* Hf2VAl (P4/mmm, tetragonal), neutral vacancy on the Al sublattice (v(Al)), Al-rich: ML-r2SCAN meta-GGA energy of formation 2.81 eV
* TiTa3N2As2 (P3m1, trigonal): ML-r2SCAN meta-GGA predicted band-gap energy 0.00 eV
* GaN(11-20) (P63mc) with a HfGe2(010) (Cmcm) overlayer: ML-r2SCAN+rVV10 with HSE06 band edges (remark: this method failed a lab check) n-type barrier height 0.80 eV
* MoSi2 deposited on diamond(001): ML-r2SCAN meta-GGA specific interfacial energy 4.58 J/m²